None of the values below was calculated or measured; each is a machine-learned estimate of what the named method would yield. Some random noise has been added.

In the ML-predicted r2SCAN description of an extra Pt atom between lattice sites in the interfacial region of TaB2 (AlB2 type)/SiGe(110) (remark: an idealized interface), the best-site segregation energy is -2.6 eV.
Going by ML-predicted r2SCAN, the minimum segregation energy (interface minus semiconductor interior, at the most favourable site) for an interface between RhSi and Ge(001) containing one S atom in place of a host Ge atom (remark: an idealized interface) should be -2.7 eV.
The entry for interstitial Cu at the interface of Ge(001) with an overlayer of ScGe (CrB type) (remark: an idealized interface) records the ML-predicted r2SCAN segregation energy (best interface site versus semiconductor bulk, negative values favour pile-up) as about -1.1 eV.
The short answer is that the ML-predicted r2SCAN dopant segregation energy (positive if the dopant prefers the semiconductor interior to every interface site) for the HfSi2/Ge(110) heterointerface hosting a single In atom replacing Ge (remark: an idealized interface) is about -0.66 eV.
Result for substitutional Sn at the plane of contact between NiGe and Si(001) (remark: an idealized interface), ML-predicted r2SCAN level, bulk-to-interface transfer energy (dopant energy at the best interface site minus that in the semiconductor): -0.51 eV.
Turning to the AuSn (relaxed from COD 1510301)/Si(110) interface with an extra O atom between lattice sites (remark: an idealized interface), the ML-predicted r2SCAN dopant segregation energy (best interface site relative to the semiconductor interior, negative if the interface is preferred) amounts to about -0.5 eV.
If you need the best-site segregation energy (interface minus semiconductor interior) for interstitial Pd at the interface of IrGa (relaxed from COD 1523837) on Si(111) (remark: an idealized interface), ML-predicted r2SCAN gives about -1.0 eV.
In ML-predicted r2SCAN, the interfacial segregation energy (energy at the preferred interface site, taking the semiconductor interior as zero) associated with substitutional Te on the Si site at an interface site in the SrGe/Si(110) stack (remark: an idealized interface) is -2.8 eV.
The ML-predicted r2SCAN functional places the best-site segregation energy for the vanadium interstitial at the Pt2Ge/Ge(111) interface (remark: an idealized interface) at about -3.3 eV.
Result for the N-on-Si substitution placed at the PtAl2-on-Si(110) interface (remark: an idealized interface), ML-predicted r2SCAN level, bulk-to-interface segregation energy: about -2.7 eV.
For an extra N atom between lattice sites at the interface of Si(001) with an overlayer of ScPd2Ga (relaxed from COD 1523491) (remark: an idealized interface), the interface segregation energy (lowest-energy interface site minus semiconductor bulk site) expected from ML-predicted r2SCAN is -1.59 eV.
At the ML-predicted r2SCAN level, the segregation energy (negative when the best interface site is more stable than a site inside the semiconductor) for the Ta_i defect at an interface site in the La5Si3 (relaxed from COD 1531377)/Ge(001) stack (remark: an idealized interface) is -4.2 eV.
Entry for an interface between Ta5Si3 (relaxed from COD 1528331) and Si(111) containing the Pt interstitial (remark: an idealized interface): ML-predicted r2SCAN segregation energy (dopant energy at the best interface site minus that inside the semiconductor) = -1.91 eV.
In ML-predicted r2SCAN, the interfacial segregation energy associated with the Na_i defect at the junction of Ni2Ge and Si(110) (remark: an idealized interface) is -1.2 eV.
ML-predicted r2SCAN energy of segregation (dopant at the optimal interface site minus dopant in the semiconductor) for the In-on-Si substitution at the interface of HfGe2 (C49) on Si(001) (remark: an idealized interface): -1.4 eV.
